Machine-learning estimates, not calculations

## monoclinic ZrO2 (P21/c), Ni at an interstitial site as a nearest neighbour of interstitial Cu
estimated HSE06 results
remark: shallow levels aren't counted
energy of the +5/+4 transition below the conduction band bottom: 4.71 eV

## ZnO (P63mc), Zr_Zn + V_Zn complex, q = 0, wurtzite
estimated r2SCAN results
kinetic barrier to long-range diffusion: 1.46 eV